Output of a DFT surrogate for materials that may not exist (not simulated directly):

With ML-r2SCAN+U, we obtain for Sr5Fe18O32 in No. 160 an estimated band gap of 1.54 eV.